Surrogate-model predictions

Calculations on a complex of a Lu atom occupying a C site and a H atom at an interstitial site in 4H-SiC in P63mc with ML-estimated HSE06 yield an energy lowering upon pairing, Lu_C(+1) + H_i(+1) → Lu_C–H_i(+2) of 1.31 eV.
Calculations on Hf on Ga's site next to Sn on In's site in In0.5Ga0.5As, with In and Ga in alternate (001) planes (the real alloy is mostly random) with estimated HSE06 yield a binding energy of the pair in charge state +2 of -0.25 eV.
Calculations on Be on Ge's site next to F on O's site in quartz-type GeO2 with surrogate HSE06 yield a binding energy associated with Be_Ge(0) + F_O(+1) → Be_Ge–F_O(+1) of 1.28 eV.
Calculations on a single Ti atom replacing Al and Sn on the Al sublattice on neighbouring sites in sapphire (Al2O3) with ML-estimated HSE06 (remark: shallow levels aren't counted) yield a transition level for +1/0 relative to the VBM of 5.48 eV.
With surrogate r2SCAN, we obtain for substitutional Li on the C sublattice diffusing with a C vacancy [-1] in C in Fd-3m (diamond-cubic) a diffusion barrier of 7.88 eV.
With estimated HSE06, we obtain for carbon replacing a zirconium atom next to substitutional scandium on the zirconium sublattice in monoclinic ZrO2 (remark: shallow levels aren't counted) a +1/0 level relative to the VBM of 0.8 eV.
Calculations on a nearest-neighbor pair of a tin atom at an interstitial site and substitutional potassium on the tin sublattice in rutile SnO2 with ML-HSE06 yield a binding energy (positive if they attract) (between neutral defects) of 7.63 eV.
Calculations on a single C atom replacing Ti paired with one Be atom in place of a host Sr atom at nearest-neighbour distance in tetragonal SrTiO3 with ML-estimated HSE06 (remark: shallow levels aren't counted) yield a ε(0/-3) − E_V of 3.39 eV.
Calculations on a complex of indium replacing a gallium atom and tantalum on the gallium site in beta-Ga2O3 in C2/m with ML-HSE06 yield a binding energy (Fermi level at mid-gap) of 0.03 eV.
With ML-predicted HSE06, we obtain for Zr in place of one W atom beside Li substituting for W in 2H-WSe2 a neutral-state association energy of 1.15 eV.
With ML-HSE06, we obtain for a complex of substitutional S on the O site and the Mo-on-Hf substitution at nearest-neighbour separation in monoclinic HfO2 (remark: shallow levels aren't counted) an energy of the -2/-3 transition below the conduction band bottom of 0.32 eV.
Calculations on a chlorine atom occupying a nitrogen site paired with substitutional germanium on the gallium sublattice in wurtzite GaN in P63mc with estimated HSE06 yield a charge-conserving binding energy for Cl_N(+2) + Ge_Ga(+1) → Cl_N–Ge_Ga(+3) of -1.36 eV.
Calculations on Cu on Ga's site next to interstitial Na in zinc-blende GaP with surrogate HSE06 (remark: shallow levels aren't counted) yield a E(0/-1) − E_VBM of 0.34 eV.
With surrogate HSE, we obtain for a complex of an interstitial copper atom and an interstitial vanadium atom in Si-I (remark: shallow levels aren't counted) a transition level above valence band (+1/0) of 0.69 eV.
With ML-predicted r2SCAN, we obtain for C on As moving with a neighbouring V_As carrying total charge 0 in GaAs in F-43m (zinc-blende) a migration barrier of 2.55 eV.
With ML-predicted HSE06, we obtain for a complex of a Cl_N substitution and Hf substituting for Al in wurtzite AlN (remark: shallow levels aren't counted) a E(0/-1) − E_VBM of 5.37 eV.
With ML-estimated HSE06, we obtain for a nearest-neighbor pair of a H atom at an interstitial site and Sr replacing a Ca atom in CaF2 in Fm-3m an association energy for Sr_Ca(0) + H_i(+1) → Sr_Ca–H_i(+1) of 0.17 eV.
Calculations on the Y_Si-Zr_Hf complex in hafnon (HfSiO4) with estimated HSE06 (remark: shallow levels aren't counted) yield a location of ε(0/-1) above the valence band edge of 1.13 eV.
Calculations on a nearest-neighbor pair of interstitial K and a S atom occupying an O site in rutile TiO2 with ML-HSE06 yield a binding energy (positive if they attract) (S_O(+6) + K_i(+1) → S_O–K_i(+7)) of -0.18 eV.
With ML-HSE06, we obtain for B on W's site next to interstitial Li in 2H-WS2 in P63/mmc (remark: shallow levels aren't counted) a transition level above valence band (-1/-2) of 0.59 eV.
With ML-estimated HSE06, we obtain for the nearest-neighbour configuration of C substituting for Be and the C-on-O substitution in wurtzite BeO in P63mc (remark: shallow levels aren't counted) a thermodynamic +4/+2 level above the valence band of 1.23 eV.
Calculations on Sn substituting for Zn immediately neighbouring substitutional Sb on the Ga site in InGaZnO4 in P2/m (an ordered alloy) with ML-predicted HSE06 yield a binding energy (positive if they attract) (Sb_Ga(+2) + Sn_Zn(+1) + e⁻ → Sb_Ga–Sn_Zn(+2)) of -0.34 eV.
With surrogate HSE06, we obtain for Ta on Hf's site next to interstitial C in Hf0.5Zr0.5O2 in hafnia's polar orthorhombic form, with Hf and Zr in alternate (001) planes a binding energy for all-neutral constituents of 1.61 eV.
With ML-predicted r2SCAN, we obtain for the +3 state of interstitial Re atoms in SnO in P4/nmm (tetragonal) a migration enthalpy of 1.15 eV.